Estimated by a model fitted to DFT

[ML-estimated r2SCAN+rVV10] cubic NbIr3(100)/cubic ScRh3(111) junction: W_sep = 5.19 J/m2
[ML-estimated r2SCAN+rVV10] cubic Pt(110)/cubic HoHg(100) junction: W_sep = 5.43 J/m2
[ML-estimated r2SCAN+rVV10] hexagonal NdGa2(0001)/hexagonal WS2(0001) junction (remark: this method failed a lab check: work of separation): W_sep = 1.28 J/m2
[ML-estimated r2SCAN+rVV10] cubic NiSi2(111)/hexagonal C(0001) junction: W_sep = 0.29 J/m2